ML-r²SCAN+rVV10 gives I4/mcm Ta2B(101) on P63/mmc LiNbO2(0001) (remark: this method failed a lab check) an interface separation energy of 1.74 J/m2.

ML-r²SCAN+U predicts that KCa2Cr2F11 (I4/mmm) has an E_f of -3.54 eV/atom.

ML-r²SCAN predicts that HfZn2 (P63/mmc) has a ħω_p of 3.08 eV.

ML-r²SCAN predicts that a (201) slab of Ti2Os4SnGe (P4/mmm) has an E_vac − EF of 4.28 eV.

ML-r²SCAN+rVV10 with HSE06 band edges predicts that hexagonal silicon nitride (10-10) on cubic lanthanum aluminate (110) has a valence band offset of Si3N4 with respect to LaAlO3 of 1.87 eV.

ML-r²SCAN+rVV10 gives C20H8F12N2O8Co2 (P-1) an average electron effective mass of 6.8 m₀.

ML-r²SCAN with HSE06's shift predicts that glassy La0.68Hf0.16Ti0.16O0.175N0.99 (remark: a learned potential made the glass; this method failed a lab check) has a predicted Tauc band gap of 2.71 eV.

ML-r²SCAN+rVV10 predicts that a bcc vanadium(100)/cubic gallium antimonide (111)B stack, lattice match 4 (remark: this method failed a lab check) has an interface separation energy of 3.17 J/m2.

an ML model of a dielectric-dependent hybrid+SOC predicts that the interface of β-AlGa0.75In0.25O3 with β-Ga0.5Al1.5O3, (010) orientation, at the in-plane lattice constant of β-Al1.25Ga0.75O3 (remark: this method failed a lab check) has a conduction band offset of β-Al1.5Ga0.5O3 with respect to β-AlIn0.25Ga0.75O3 of 1.00 eV.

ML-r²SCAN+rVV10 predicts that C12H11Cl4HfO2 (P21) has an E_f of -0.47 eV/atom.

ML-HSE predicts that NaCeSnGeS6 (P21) has a predicted E_gap of 2.25 eV.

ML-r²SCAN+rVV10 predicts that Cs2Ca4GePb2Br10 (P-1) has a G of 9.2 GPa.

ML-r²SCAN predicts that GeTeSe4 (C2/m) (remark: without LO-TO splitting) has a highest-frequency Γ mode without LO–TO splitting of 259 cm-1.

ML-r²SCAN+rVV10 predicts that TaNi2Se2S (P21/m) has a ħω_p of 1.59 eV.

ML-r²SCAN+rVV10 gives the (061) surface of BaPtGa2 (Cmcm) a surface energy σ of 0.94 J/m2.

ML-r²SCAN+rVV10 predicts that K2SBr2Cl4 (I4/m) has an effective mass (holes) of 1.53 m₀.

ML-r²SCAN gives a single zirconium impurity atom in tantalum metal (Im-3m) a solution enthalpy referenced to the pure solute element of 0.67 eV.

ML-r²SCAN predicts that a (10-2) slab of LaSc3(CO3)4 (C2/c) (from the bulk band edges) has an ionisation energy of 6.59 eV.

ML-r²SCAN+rVV10 predicts that Na2PbBr6 (P-31m) has an effective mass (holes) of 3.00 m₀.

ML-r²SCAN with HSE06 band edges gives Ga on Zr's site in Ca2ZrTiSi2O10 (P-1) (remark: further charges may be stable) a donor level (+/0) above Ev of 1.13 eV.

ML-r²SCAN+rVV10 gives C10H10N4O2 (C2/c) an average electron effective mass of 4.6 m₀.

ML-r²SCAN predicts that one magnesium and one molybdenum atom with their lattice sites swapped in magnesium molybdate (P2/c) (charge: 0) has a swap energy ΔE_swap for two nearby atoms of 4.22 eV.

ML-r²SCAN+rVV10 with HSE06 band edges gives tetragonal Ca4As2O(001) with a cubic iron(110) overlayer (remark: this method failed a lab check) an electron injection barrier of 0.17 eV.

ML-r²SCAN predicts that SrFeCuAs2 (P3m1) has an E_f of -0.59 eV/atom.